These calculated values have been blurred a little, so none is exact.

For I-42m Cu2HgSiTe4(001) on P-3m1 BaMg2P2(10-11), we find the approximate r²SCAN+rVV10 with HSE06 band edges conduction offset (film less substrate) to be -1.51 eV.
The short answer is that the approximate r²SCAN+rVV10 with HSE06 band edges conduction offset (film less substrate) for a cubic CdTe(110)/cubic Cu₃TaSe₄(110) junction is -1.02 eV.
In the case of an orthorhombic Sb₂S₃(100)/orthorhombic YF₃(010) junction, the conduction offset (film less substrate) from approximate r²SCAN+rVV10 with HSE06 band edges is -4.03 eV.
System: a rhombohedral GeTe(112̄0)/cubic Ca₃BiN(110) junction; functional: approximate r²SCAN+rVV10 with HSE06 band edges; conduction offset (film less substrate): -0.16 eV.
Our approximate r²SCAN+rVV10 with HSE06 band edges estimate of the conduction offset (film less substrate) for an orthorhombic SrCaGe(100)/rhombohedral Ga₂O₃(101̄1) junction is about -0.19 eV.
For an orthorhombic Sc₂S₃(001)/tetragonal InGaSb₂(100) [zincblende (110)] junction, the conduction offset (film less substrate) at the approximate r²SCAN+rVV10 with HSE06 band edges level of theory is about 0.2 eV.
Approximate r²SCAN+rVV10 with HSE06 band edges puts the conduction offset (film less substrate) for a SiO₂(100) [I4̄2d]/orthorhombic CuSbS₂(100) junction at 2.3 eV.
